Values estimated by a neural network for known or invented materials (not simulated directly).

ML-r2SCAN+rVV10 with HSE06 band edges run on Cu3Au(111)–strontium orthotitanate (001) interface finished: barrier height ΦBn = 1.04 eV
ML-r2SCAN+rVV10 run on calcium sulfide (100) (Fm-3m) covered by potassium nitrate (11-20) (R3m) (remark: this method failed a lab check) finished: ideal work of separation = 0.35 J/m^2
ML-r2SCAN+rVV10 run on silicon-arsenic-tellurium-selenium glass (31 at.% Si, 12 at.% As, 48 at.% Te and 9 at.% Se) (remark: a learned potential made the glass) finished: formation energy per atom = -0.01 eV/atom
ML-r2SCAN+rVV10 run on CuZn(110) on LiNbO3(11−20) (lithium niobate structure) (remark: this method failed a lab check) finished: ideal work of separation = 0.76 J/m^2
ML-r2SCAN+rVV10 run on titanium-silicon-carbon glass (20 at.% Ti, 4 at.% Si and 76 at.% C, ρ = 2.995 g/cm³) (remark: a learned potential made the glass) finished: formation energy per atom = 0.34 eV/atom
ML-r2SCAN+rVV10 on a learned potential's paths run on CsICl4 in C2/c, V_Cs migration, ion charge: 1, path: the easiest finished: activation energy for migration = 0.62 eV
an ML model of a learned potential run on Al-Sc-Si-O glass (cation ratio Al:Sc:Si = 53:40:7) finished: density = 3.27 g/cm³
ML-r2SCAN run on amorphous Zr37Mo26Ni11B26 (remark: a learned potential made the glass; the modulus is about 15% above a fully relaxed glass's) finished: Young's modulus = 141 GPa